Surrogate-model predictions

At the ML-r2SCAN+rVV10 level, P63/mmc Nb2AlC(0001) on P4/mmm BaNb4O6(100) shows a work of separation of 3.6 J/m².

At the ML-r2SCAN+rVV10 level, Hf2Si(101) [I4/mcm] with a HoMg(100) [Pm-3m] overlayer shows a work of separation of 2.69 J/m².

At the ML-r2SCAN+rVV10 level, the K(110)/MgCO3(10−14) (calcite type) interface (remark: this method failed a lab check: a work of adhesion's change between two substrates) shows a work of separation of 0.53 J/m².

At the ML-r2SCAN+rVV10 level, Tl2PtCl6(111) [Fm-3m] with a Rh(111) [Fm-3m] overlayer (remark: this method failed a lab check: work of separation) shows a work of separation of 1.06 J/m².

According to ML-r2SCAN+rVV10, TlBiS2(0001) [R-3m] with a MoS2(0001) [R3m] overlayer has a work of separation of 0.25 J/m².

According to ML-r2SCAN+rVV10, YCo5(11-21) [P6/mmm] with a ZrW2(111) [Fd-3m] overlayer has a work of separation of 4.8 J/m².

According to ML-r2SCAN+rVV10, NaF(100) [Fm-3m] with a HoN(100) [Fm-3m] overlayer has a work of separation of 0.55 J/m².

At the ML-r2SCAN+rVV10 level, P21/m HfTe3(001) on Fd-3m ZnGa2O4(100) (remark: this method failed a lab check: work of separation) shows a work of separation of 0.32 J/m².

According to ML-r2SCAN+rVV10, AlInAs2(100) [P-4m2] [zincblende (110)] with a MgO(100) [Fm-3m] overlayer has a work of separation of 0.55 J/m².

According to ML-r2SCAN+rVV10, Ni3Si(110) [Pm-3m] with a NbPd3(101) [I4/mmm] overlayer has a work of separation of 5.54 J/m².

At the ML-r2SCAN+rVV10 level, GdTaO4(001) [P2/c] with a Nb3Te(111) [Pm-3n] overlayer (remark: this method failed a lab check: work of separation) shows a work of separation of 1.88 J/m².

At the ML-r2SCAN+rVV10 level, BiOI(001) [P4/nmm] with a Ba2PdF6(100) [Cmce] overlayer shows a work of separation of 0.12 J/m².

At the ML-r2SCAN+rVV10 level, Ti3AlC2(0001) [P6_3/mmc] with a CoPt(001) [P4/mmm] overlayer shows a work of separation of 5.34 J/m².

According to ML-r2SCAN+rVV10, ZnO(11-20) [P6_3mc] with a PdCu3(110) [Pm-3m] overlayer (remark: this method failed a lab check: work of separation) has a work of separation of 1.65 J/m².

At the ML-r2SCAN+rVV10 level, Pt2Si3(0001) [P6_3/mmc] with a MoP2(010) [Cmc2_1] overlayer shows a work of separation of 1.65 J/m².

At the ML-r2SCAN+rVV10 level, Bi4Si3O12(110) [I-43d] with an Y2O3(110) [Ia-3] overlayer shows a work of separation of 1.54 J/m².